A fitted model's guesses for materials that may not exist:

La₂In₈Cu₂GeMo₆Au in P4mm was studied in ML-r2SCAN, where its shear elastic modulus equals 52 GPa.
Within ML-r2SCAN, Li16Cd8In16Se37S2 in P1 is found to have a shear elastic modulus of 14.6 GPa.
AuRu₂La₃ in P4/mmm was studied in ML-r2SCAN, where its shear elastic modulus equals 21.3 GPa.
IrLuBaRbO₆ in F4̄3m was studied in ML-r2SCAN, where its shear elastic modulus equals 88 GPa.